Q: What does ML-r2SCAN+rVV10 give for ML WSi2N4 supported on Co(10-10)?
A: The work per unit area to rigidly separate the interface is 0.5 J m⁻².